Calculated results with some random noise added

approximate HSE06 gives Ge on Zr's site next to N on O's site in monoclinic ZrO2 (P21/c) (remark: the host may rearrange around N_O(+3)) a pairing energy (positive means attraction) for (Ge(Zr)–N(O)) (q = +3) from Ge(Zr) (q = 0) + N(O) (q = +3) of 2.3 eV. approximate HSE06 predicts that a Ga–vacancy defect pair (Ga(Zn)–Vac(O)) in InGaZnO4 (P2/m) (long-range-ordered alloy) has a pairing energy (positive means attraction) for (Ga(Zn)–Vac(O)) (q = +1) from Ga(Zn) (q = +1) + Vac(O) (q = 0) of -0.66 eV. approximate HSE06 predicts that a Sb–C defect pair (Sb(Si)–C(i)) in diamond cubic Si has a pairing energy (positive means attraction) for (Sb(Si)–C(i)) (q = -1) from Sb(Si) (q = +1) + C(i) (q = -1) + e⁻ of 0.97 eV. approximate HSE06 gives a Hf–H defect pair (Hf(Al)–H(i)) in wurtzite AlN (P6_3mc) a pairing energy (positive means attraction) for (Hf(Al)–H(i)) (q = 0) from Hf(Al) (q = +1) + H(i) (q = -1) of 1.34 eV. approximate HSE06 gives a Be–O defect pair (Be(B)–O(N)) in h-BN a pairing energy (positive means attraction) for (Be(B)–O(N)) (q = 0) from Be(B) (q = -1) + O(N) (q = +1) of 2.66 eV. approximate HSE06 gives a B–vacancy defect pair (B(C)–Vac(Si)) in 4H-SiC (P6_3mc) (remark: B_C–v_Si can rearrange into a lower defect; v_Si can rearrange into a lower defect) a pairing energy (positive means attraction) for (B(C)–Vac(Si)) (q = +3) from B(C) (q = +1) + Vac(Si) (q = 0) + 2 h⁺ of 2.85 eV. approximate HSE06 predicts that an Al–P defect pair (Al(Ga)–P(N)) in α-GaN has a pairing energy (positive means attraction) for (Al(Ga)–P(N)) (q = +1) from Al(Ga) (q = 0) + P(N) (q = +1) of -0.33 eV. approximate HSE06 predicts that Ag on Cd's site next to In on Cd's site in zinc-blende CdTe (F-43m) has a pairing energy (positive means attraction) for EF = Ev + Eg/2 of 0.2 eV. approximate HSE06 gives Cl on O's site next to Mg on Ga's site in β-Ga2O3 (C2/m) a pairing energy (positive means attraction) for EF = Ev + Eg/2 of 0.63 eV. approximate HSE06 gives an O–O defect pair (O(i)–O(i)) in ordered Hf0.5Zr0.5O2 (Pc) (long-range-ordered alloy) (remark: the host may rearrange around O_i–O_i(+4); O_i–O_i(+4) may not be converged; the host may rearrange around O_i(+2)) a pairing energy (positive means attraction) for (O(i)–O(i)) (q = +4) from O(i) (q = +2) + O(i) (q = +2) of 0.24 eV. approximate HSE06 predicts that Sn on Hf's site next to Sr on Hf's site in monoclinic HfO2 (P21/c) (remark: the host may rearrange around Sn_Hf–Sr_Hf(0); the host may rearrange around Sr_Hf(0)) has a pairing energy (positive means attraction) for neutral defects of 0.83 eV. approximate HSE06 predicts that Ge on Si's site next to Mg on Si's site in α-quartz SiO2 (P3221) (remark: the host may rearrange around Ge_Si–Mg_Si(+1); the host may rearrange around Mg_Si(+1); a lower state of Mg_Si(+1) may be missing) has a pairing energy (positive means attraction) for (Ge(Si)–Mg(Si)) (q = +1) from Ge(Si) (q = 0) + Mg(Si) (q = +1) of 0.56 eV.